Machine-learning estimates, not calculations

Task: estimate the surrogate r2SCAN result for Al_In + V_In complex, q = -3 in InP (zinc-blende).
Answer: kinetic barrier to long-range diffusion 2.24 eV

Task: estimate the estimated r2SCAN result for C migration by the vacancy mechanism in GeO2 [P3121] (α-quartz, on O's site, paired with a vacancy of O, charge 0).
Answer: diffusion barrier 2.89 eV

Q: What does estimated r2SCAN give for interstitially diffusing Au in charge state +2 in ZrO2 [P21/c] (monoclinic)?
A: The migration barrier is 3.16 eV.

Q: What does ML-predicted r2SCAN give for diffusing P interstitials [+5] in Cu2O (cuprite)?
A: The diffusion barrier is 1.7 eV.

Q: What does surrogate HSE06 give for interstitial Ge in charge state +4 in GaAs (zinc-blende)?
A: The hopping barrier for long-range diffusion is 1.69 eV.

Task: estimate the ML-r2SCAN result for tantalum migration by the interstitial mechanism in Al2O3 [R-3c] (corundum, charge +1).
Answer: migration energy 2.8 eV

Q: What does ML-predicted r2SCAN give for vacancy-mediated P diffusion in Ti [P63/mmc] (hcp, on Ti's site, paired with a vacancy of Ti)?
A: The migration energy is 1.18 eV.

Task: estimate the ML-predicted HSE06 result for migration of interstitial S in GaP [F-43m] (zinc-blende, charge +2).
Answer: energy barrier for diffusion (excluding formation) 1.44 eV

Task: estimate the estimated r2SCAN result for Fe_Y with a neighbouring V_Y with charge -2 in YOF [R-3m] (rhombohedral).
Answer: migration barrier 3.08 eV

Q: What does ML-estimated HSE06 give for mobile interstitial Pd carrying total charge +2 in Si2N2O (orthorhombic)?
A: The migration barrier is 0.76 eV.

Q: What does estimated r2SCAN give for the N_O-V_O pair carrying total charge +3 in hafnon, HfSiO4?
A: The hopping barrier for long-range diffusion is 2.22 eV.

Task: estimate the ML-predicted HSE06 result for Ca migration by the interstitial mechanism in SiC [F-43m] (3C, charge +2).
Answer: migration barrier 2.23 eV

Task: estimate the estimated r2SCAN result for Cu substituting Si and migrating via a Si vacancy in NiSi2 [Fm-3m] (fluorite-type).
Answer: migration barrier 1.76 eV

Q: What does ML-r2SCAN give for the Pt interstitial, q = +4 in anatase TiO2?
A: The kinetic barrier to long-range diffusion is 2.03 eV.

Task: estimate the ML-predicted HSE06 result for interstitial beryllium diffusion in LiTaO3 [R3c] (rhombohedral, charge +2).
Answer: migration energy 1.02 eV

Task: estimate the ML-predicted r2SCAN result for interstitially diffusing Cr with charge +2 in polar orthorhombic HfO2.
Answer: hopping barrier for long-range diffusion 2.63 eV